Estimated by a model fitted to DFT

hafnon, HfSiO4, Mn in interstitial configuration in the +3 charge state
functional: surrogate r2SCAN
kinetic barrier to long-range diffusion: 0.65 eV